| compound | theory | remark | density ρ [g/cm3] |
|---|---|---|---|
| amorphous La52Ta48 oxide | ML-r²SCAN+rVV10 | a learned potential made the glass | 7.20 |
| glassy 40.6P2O5·55.1SiO2·4.3Al2O3 | ML-r²SCAN+rVV10 | a learned potential made the glass | 2.41 |
| glassy 46.2B2O3·48.5SiO2·5.3Al2O3 | ML-r²SCAN+rVV10 | a learned potential made the glass | 2.05 |
| melt-quenched amorphous Fe71Co11Nb5B13 | ML-r2SCAN | a learned potential made the glass | 7.68 |
| amorphous As36Ge23Te41 | ML-r²SCAN+rVV10 | a learned potential made the glass | 5.20 |
| glassy 38.9Al2O3·41.7SiO2·19.4TiO2 | ML-r²SCAN+rVV10 | a learned potential made the glass | 2.95 |
| amorphous Al48La44Hf8 oxide | ML-r²SCAN+rVV10 | a learned potential made the glass | 5.30 |
| melt-quenched amorphous W60Ba33Al7 | ML-r2SCAN | a learned potential made the glass | 9.07 |
| glassy 69HfO2·31GeO2 | ML-r²SCAN+rVV10 | a learned potential made the glass | 7.80 |
| melt-quenched amorphous Hf57Ni43 | ML-r2SCAN | a learned potential made the glass | 12.73 |
| amorphous Mg59Ti41 oxide | ML-r²SCAN+rVV10 | a learned potential made the glass | 3.49 |
| amorphous Al58Cu42 oxide | ML-r²SCAN+rVV10 | a learned potential made the glass | 4.01 |